# Estimates from a network trained on simulations for possibly hypothetical materials (not calculations)

According to ML-r2SCAN+rVV10 shifted to the HSE06 gap, Sn2K2O5 (C2/c) has a birefringence (λ = 589 nm) of 0.053. At the ML-r²SCAN level, Li2ZnTiO4 (Pmn21) shows an integrated molar absorption coefficient of the strongest IR band of 1150 km/mol.